Estimates, from a fitted model

For each compound: ML-estimated total thermal conductivity [W/(m K)]; ML-estimated modulus of compression [gigapascals]
AlSiTe3: 1.24 32.1
K1 Nd1 O6 Ti2: 2.39 153
Ce0.31Ho0.69: 8.0 32.9
Br1 Fe1 O4: 3.14 38.2
Pr0.98Sb0.81Te1.13S0.08: 7.4 62
Te3 Yb2: 1.16 48.1
Ag2 I3 Rb1 [Pnma]: 0.163 11.5
Ge1 Se3 Tl2 [Imm2]: 0.384 20.1